Estimated by a model fitted to DFT

With ML-estimated HSE, we obtain for a pair made of a H interstitial defect and antisite Ga on the N sublattice in wurtzite GaN (space group P6₃mc) (remark: shallow levels aren't counted) a transition level above valence band (+1/0) of 1.81 eV.
Calculations on a pair made of Hf-site Sc and Hf-site La in ordered Hf₀.₅Zr₀.₅O₂ (space group Pc) (long-range-ordered alloy) with ML-predicted HSE (remark: shallow levels aren't counted) yield a transition level above valence band (0/-2) of 1.28 eV.
With ML-estimated HSE, we obtain for Al on C's site next to interstitial Ni in C (space group Fd-3m) (remark: shallow levels aren't counted) a transition level above valence band (+1/0) of 0.92 eV.
With estimated HSE, we obtain for a pair made of an O vacancy and Si-site Lu in alpha-quartz SiO₂ (space group P3₂21) (remark: shallow levels aren't counted) a transition level above valence band (+1/-1) of 4.44 eV.
Calculations on a pair made of a Cl interstitial defect and La-site Ca in rhombohedral perovskite AlLaO₃ with ML-HSE (remark: shallow levels aren't counted) yield a transition level above valence band (-1/-2) of 3.44 eV.
With ML-HSE, we obtain for a pair made of O-site N and O-site C in MgO (space group Fm3̄m) (remark: shallow levels aren't counted) a transition level above valence band (+2/+1) of 2.39 eV.
Calculations on Zn on B's site next to interstitial Be in h-BN (space group P63/mmc) with estimated HSE (remark: shallow levels aren't counted) yield a transition level above valence band (+1/-1) of 4.57 eV.
Calculations on a pair made of a Fe interstitial defect and Ge-site Al in zincblende Si₀.₅Ge₀.₅ (long-range-ordered alloy) with ML-predicted HSE (remark: shallow levels aren't counted) yield a transition level above valence band (0/-1) of 0.9 eV.
Calculations on a pair made of Mo-site Nb and Mo-site Be in 2H-MoS₂ with estimated HSE (remark: shallow levels aren't counted) yield a transition level above valence band (0/-1) of 0.16 eV.
Calculations on a pair made of O-site Te and Zn-site Ge in wurtzite ZnO with ML-predicted HSE (remark: shallow levels aren't counted) yield a transition level above valence band (+2/+1) of 2.28 eV.
With surrogate HSE, we obtain for a pair made of a Co interstitial defect and Al-site Ge in theta-Al₂O₃ (space group C2/m) (remark: shallow levels aren't counted) a transition level above valence band (0/-1) of 5.97 eV.
With surrogate HSE, we obtain for a pair made of Be-site B and Be-site B in wurtzite BeO (space group P6₃mc) (remark: shallow levels aren't counted) a transition level above valence band (-3/-4) of 8.9 eV.